Machine-learning estimates, not calculations

Crystal & Symmetry & Case & Theory & Remark & Result \\
\hline
monoclinic HfO2 & - & interstitial Mn atom with charge 0 & estimated r2SCAN & - & migration barrier 2.61 eV \\
monoclinic ZrO2 & - & Li occupying one Zr site as a nearest neighbour of Ta substituting for Zr & ML-predicted HSE06 & - & binding energy (positive if they attract) (Li_Zr(0) + Ta_Zr(+1) → Li_Zr–Ta_Zr(+1)) 0.2 eV \\
rhombohedral LaAlO3 & - & N atom occupying an O site next to Re on the Al site & ML-HSE06 & shallow levels aren't counted & transition level above valence band (+1/0) 3.41 eV \\
ZB GaAs & - & defect pair of vanadium in an interstitial position and a magnesium-on-gallium substitution & estimated HSE & - & pairing energy for Mg$_{Ga}^{-}$ + vanadium$_{i}^{2+}$ ⇌ (Mg$_{Ga}$-vanadium$_{i}$)$^{+}$ (isolated defects minus complex) 0.83 eV \\
3C-SiC & - & Sr_Si-V_Si pair, q = +2 & estimated r2SCAN & - & migration barrier 4.92 eV \\
zinc-blende ZnSe & - & diffusing Ti interstitials in the +4 charge state & surrogate r2SCAN & - & migration enthalpy 1.72 eV \\
bixbyite In2O3 & Ia-3 & Ba-on-In substitution as a nearest neighbour of the Mg-on-In substitution & surrogate HSE06 & - & binding energy (positive if they attract) (between neutral defects) 1.09 eV \\
HfZrO4 & Pc & nearest-neighbour pair of a single H interstitial and a single Fe interstitial, an ordered alloy & surrogate HSE06 & shallow levels aren't counted & +5/+4 transition level relative to the CBM (downward) 4.69 eV \\
Sc2O3 & Ia-3 & Ta interstitial, q = 0, bixbyite & ML-estimated r2SCAN & - & migration barrier 1.9 eV \\
bixbyite Y2O3 & - & mobile interstitial B in the +3 charge state & estimated HSE06 & - & activation energy for migration 2.09 eV \\
wurtzite BeO & P63mc & complex of a Si_O substitution and substitutional Y on the Be sublattice & ML-estimated HSE06 & shallow levels aren't counted & ε(-1/-2) − E_V 9.29 eV \\
theta-Al2O3 & - & Ga occupying one Al site as a nearest neighbour of the Co_i defect & surrogate HSE06 & - & binding energy for E_F pinned at the conduction band's bottom 0.54 eV \\
2H-MoS2 & P63/mmc & La substituting for Mo immediately neighbouring a vacant Mo site & ML-predicted HSE06 & shallow levels aren't counted & location of ε(+1/0) above the valence band edge 0.12 eV \\
zircon-type ZrSiO4 & - & complex of a Re_Zr substitution and a Sr atom occupying a Zr site & ML-HSE06 & - & binding energy of the neutral pair 5.94 eV \\
InGaZnO4 & P2/m & missing In atom next to an extra, interstitial Fe atom, an ordered alloy & estimated HSE06 & shallow levels aren't counted & transition level above valence band (+3/+1) 0.48 eV \\
TiC & Fm-3m & interstitial F diffusion, rock-salt & surrogate r2SCAN & - & diffusion barrier 2.89 eV \\